1. a-S₆₁Ga₃₂As₇: ML-HSE06 hybrid DFT (remark: a learned potential made the glass) predicted electronic gap not counting tail states 2.83 eV
2. amorphous As93Ta7 oxide: ML-r2SCAN meta-GGA (remark: a learned potential made the glass) predicted band gap including tail states 3.26 eV
3. amorphous Al42Si33Y25 oxide: ML-HSE06 hybrid DFT (remark: a learned potential made the glass) predicted band gap including tail states 5.60 eV
4. a-Si₀.₄₉Y₀.₄₄Sc₀.₀₇O₁.₃₈N₀.₂₄: ML-HSE06 hybrid DFT (remark: a learned potential made the glass) predicted band gap including tail states 4.75 eV
5. amorphous La55Si25Ti20 oxide: ML-r2SCAN meta-GGA (remark: a learned potential made the glass) predicted band gap including tail states 3.73 eV
6. a-Ga₃₂Te₃₀Ge₂₅Se₁₃: ML-r²SCAN+D3 (remark: a learned potential made the glass) predicted electronic gap not counting tail states 1.39 eV
7. amorphous Si66La31Ti3 oxide: ML-r2SCAN meta-GGA (remark: a learned potential made the glass) predicted band gap including tail states 4.08 eV
8. a-Si₀.₄₅Ta₀.₄₂La₀.₁₃O₁.₆₄N₀.₃₄: ML-r2SCAN meta-GGA (remark: a learned potential made the glass) predicted band gap including tail states 2.99 eV
9. amorphous Sb75Al17Ti8 oxynitride with 6% N: ML-r2SCAN meta-GGA (remark: a learned potential made the glass) predicted band gap including tail states 2.38 eV
10. a-Si₀.₅₇La₀.₄₃O₁.₂₃N₀.₃₇: ML-r2SCAN meta-GGA (remark: a learned potential made the glass) predicted band gap including tail states 3.44 eV
11. a-Te₆₂As₂₅Se₇Ge₆: ML-r²SCAN+D3 (remark: a learned potential made the glass) predicted electronic gap not counting tail states 1.02 eV
12. a-Se₅₁Te₄₉: ML-HSE06 hybrid DFT (remark: a learned potential made the glass) predicted electronic gap not counting tail states 1.44 eV
13. a-SiO₂-La₂O₃-Al₂O₃ (molar ratio 54:25.5:20.4): ML-r2SCAN meta-GGA (remark: a learned potential made the glass) predicted band gap including tail states 4.42 eV
14. amorphous Si73Sc19Ti8 oxynitride with 40% N: ML-r2SCAN meta-GGA (remark: a learned potential made the glass) predicted band gap including tail states 2.27 eV
15. a-Ge₄₁Sb₂₈Te₂₄Se₇: ML-HSE06 hybrid DFT (remark: a learned potential made the glass) predicted electronic gap not counting tail states 1.25 eV
16. amorphous Si47Ti37Al16 oxide: ML-HSE06 hybrid DFT (remark: a learned potential made the glass) predicted band gap including tail states 4.42 eV